A fitted model's guesses for known or invented materials:

Compound  Space group  Case  Functional  Result
BiSr3Te3  R-3m  neutral V(Te) center, tellurium chemical potential at its upper limit  ML-r²SCAN+D4  formation energy 3.41 eV
CaSnTe2  P4/nmm  (001) face  ML-r2SCAN  surface energy 0.22 J/m2
Cr2SnSe5  C2/m  -  ML-HSE06  estimated band gap 0.64 eV
AgAl5Se8  F-43m  -  ML-r2SCAN  electronic permittivity by r2SCAN 7.25